a WSi gate electrode on a-Al2O3 was studied in ML-r2SCAN meta-GGA (remark: a learned potential made the glass; this method failed a lab check), where its effective work function (EWF) equals 4.19 eV.
Within ML-r2SCAN meta-GGA, a crystalline Hf3VN4 gate electrode on a-Al2O3, with 7 interfacial O atoms per nm² (remark: a learned potential made the glass; this method failed a lab check) is found to have an effective work function (EWF) of 4.83 eV.
Within ML-r2SCAN meta-GGA, largely disordered CdPt on amorphous Al2O3 (remark: a learned potential made the glass; this method failed a lab check) is found to have an effective work function (EWF) of 4.62 eV.
Within ML-r2SCAN meta-GGA, Ga3Ti on amorphous Al2O3 with 7 O/nm² between them (remark: a learned potential made the glass; this method failed a lab check) is found to have an effective work function (EWF) of 4.77 eV.
TiPt on amorphous HfO2 was studied in ML-r2SCAN meta-GGA (remark: a learned potential made the glass; this method failed a lab check), where its effective work function (EWF) equals 3.78 eV.
Within ML-r2SCAN meta-GGA, crystalline TaC on amorphous HfSiO4 (remark: a learned potential made the glass; this method failed a lab check) is found to have an effective work function (EWF) of 4.24 eV.
a Ca3Pb gate electrode on a-SiO2 was studied in ML-r2SCAN meta-GGA (remark: a learned potential made the glass; this method failed a lab check), where its effective work function (EWF) equals 2.93 eV.
Within ML-r2SCAN meta-GGA, largely disordered TiHf on amorphous HfO2 with 2 O/nm² between them (remark: a learned potential made the glass; this method failed a lab check) is found to have an effective work function (EWF) of 3.55 eV.
crystalline TaPtN2 on amorphous HfSiO4 with 2 O/nm² between them was studied in ML-r2SCAN meta-GGA (remark: a learned potential made the glass; this method failed a lab check), where its effective work function (EWF) equals 5.25 eV.
a GaY gate electrode on a-Al2O3 was studied in ML-r2SCAN meta-GGA (remark: a learned potential made the glass; this method failed a lab check), where its effective work function (EWF) equals 3.41 eV.
a crystalline MoTaC2 gate electrode on a-Al2O3 was studied in ML-r2SCAN meta-GGA (remark: a learned potential made the glass; this method failed a lab check), where its effective work function (EWF) equals 4.04 eV.
a largely disordered Ni3Sr gate electrode on a-Al2O3 was studied in ML-r2SCAN meta-GGA (remark: a learned potential made the glass; this method failed a lab check), where its effective work function (EWF) equals 3.40 eV.
an Ir3Ta gate electrode on a-HfSiO4, with 7 interfacial O atoms per nm² was studied in ML-r2SCAN meta-GGA (remark: a learned potential made the glass; this method failed a lab check), where its effective work function (EWF) equals 5.76 eV.
a crystalline Mg3Mo gate electrode on a-HfSiO4 was studied in ML-r2SCAN meta-GGA (remark: a learned potential made the glass; this method failed a lab check), where its effective work function (EWF) equals 3.76 eV.
a La3Sb gate electrode on a-Al2O3 was studied in ML-r2SCAN meta-GGA (remark: a learned potential made the glass; this method failed a lab check), where its effective work function (EWF) equals 3.35 eV.
Within ML-r2SCAN meta-GGA, Au3Cr on amorphous Al2O3 (remark: a learned potential made the glass; this method failed a lab check) is found to have an effective work function (EWF) of 4.65 eV.
Ta3Rh on amorphous HfSiO4 was studied in ML-r2SCAN meta-GGA (remark: a learned potential made the glass; this method failed a lab check), where its effective work function (EWF) equals 4.18 eV.
an IrTa gate electrode on a-HfSiO4 was studied in ML-r2SCAN meta-GGA (remark: a learned potential made the glass; this method failed a lab check), where its effective work function (EWF) equals 4.34 eV.
Within ML-r2SCAN meta-GGA, an Y3Ni gate electrode on a-SiO2 (remark: a learned potential made the glass; this method failed a lab check) is found to have an effective work function (EWF) of 3.19 eV.
Within ML-r2SCAN meta-GGA, crystalline Ti3ZrN4 on amorphous HfSiO4 (remark: a learned potential made the glass; this method failed a lab check) is found to have an effective work function (EWF) of 3.84 eV.
an Os3Pt gate electrode on a-ZrO2, with 4.5 interfacial O atoms per nm² was studied in ML-r2SCAN meta-GGA (remark: a learned potential made the glass; this method failed a lab check), where its effective work function (EWF) equals 5.18 eV.
a Ru3Mn gate electrode on a-Al2O3, with 2 interfacial O atoms per nm² was studied in ML-r2SCAN meta-GGA (remark: a learned potential made the glass; this method failed a lab check), where its effective work function (EWF) equals 4.71 eV.
a largely disordered IrLu gate electrode on a-HfSiO4 was studied in ML-r2SCAN meta-GGA (remark: a learned potential made the glass; this method failed a lab check), where its effective work function (EWF) equals 3.82 eV.
V3Zr on amorphous HfO2 was studied in ML-r2SCAN meta-GGA (remark: a learned potential made the glass; this method failed a lab check), where its effective work function (EWF) equals 3.57 eV.
a MgW gate electrode on a-Al2O3, with 7 interfacial O atoms per nm² was studied in ML-r2SCAN meta-GGA (remark: a learned potential made the glass; this method failed a lab check), where its effective work function (EWF) equals 3.40 eV.
CoNi on amorphous SiO2 was studied in ML-r2SCAN meta-GGA (remark: a learned potential made the glass; this method failed a lab check), where its effective work function (EWF) equals 4.28 eV.
crystalline Hf3Tl on amorphous Al2O3 was studied in ML-r2SCAN meta-GGA (remark: a learned potential made the glass; this method failed a lab check), where its effective work function (EWF) equals 3.66 eV.
a Zn gate electrode on a-HfO2 was studied in ML-r2SCAN meta-GGA (remark: a learned potential made the glass; this method failed a lab check), where its effective work function (EWF) equals 3.85 eV.
a largely disordered Al3Pb gate electrode on a-ZrO2 was studied in ML-r2SCAN meta-GGA (remark: a learned potential made the glass; this method failed a lab check), where its effective work function (EWF) equals 3.64 eV.
a largely disordered Al3Hf gate electrode on a-SiO2 was studied in ML-r2SCAN meta-GGA (remark: a learned potential made the glass; this method failed a lab check), where its effective work function (EWF) equals 3.87 eV.
Within ML-r2SCAN meta-GGA, Si3W on amorphous SiO2 (remark: a learned potential made the glass; this method failed a lab check) is found to have an effective work function (EWF) of 4.30 eV.
a crystalline IrRu gate electrode on a-HfO2, with 4.5 interfacial O atoms per nm² was studied in ML-r2SCAN meta-GGA (remark: a learned potential made the glass; this method failed a lab check), where its effective work function (EWF) equals 5.35 eV.